Estimated by a model fitted to DFT

Calculations on Cmcm SnSe(010) grown on F4̄3m CdSe(100) with estimated r²SCAN+rVV10 yield a work of separation of 0.44 J m⁻².
With estimated r²SCAN+rVV10, we obtain for Pmc2₁ AlGaN₂(010) [wurtzite (10-10)] grown on Pmn2₁ Cu₂CdSiS₄(110) a work of separation of 0.81 J m⁻².
With estimated r²SCAN+rVV10, we obtain for P-6m2 WC(10-10) on Fd-3m ZnGa2O4(100) (remark: this method failed a lab check: work of separation) a work of separation of 1.8 J m⁻².
Calculations on Pbcn Mo₂C(010) grown on Cmcm Pd₃Te₂(010) with estimated r²SCAN+rVV10 yield a work of separation of 3.04 J m⁻².
Calculations on Fm3̄m ZrO₂(111) grown on P3̄m1 Tm₂O₂S(011̄1) with estimated r²SCAN+rVV10 yield a work of separation of 1.21 J m⁻².
With estimated r²SCAN+rVV10, we obtain for Cmcm YGe3(010) on F-43m ZnSe(100) (remark: this method failed a lab check: work of separation) a work of separation of 1.67 J m⁻².
Calculations on P4/nmm PbBrF(001) grown on I4/mmm Ca₄As₂O(001) with estimated r²SCAN+rVV10 yield a work of separation of 0.28 J m⁻².
Calculations on Pm3̄m VIr₃(100) grown on R3̄m KNdS₂(101̄4) with estimated r²SCAN+rVV10 (remark: this method failed a lab check: work of separation) yield a work of separation of 1.81 J m⁻².
Calculations on P6̄m2 TaN(101̄1) grown on I4/m Zr₅Te₄(110) with estimated r²SCAN+rVV10 yield a work of separation of 2.45 J m⁻².
With estimated r²SCAN+rVV10, we obtain for TiN(001) in contact with Sr-terminated SrHfO₃(010) (remark: this method failed a lab check: a work of adhesion's change between two substrates) a work of separation of 1.05 J m⁻².
Calculations on Fm-3m CaF2(110) on R-3m NaScO2(0001) with estimated r²SCAN+rVV10 yield a work of separation of 1.08 J m⁻².
With estimated r²SCAN+rVV10, we obtain for P6/mmm YSi2(11-20) on I4/mmm Sr4P2O(001) (remark: this method failed a lab check: work of separation) a work of separation of 0.73 J m⁻².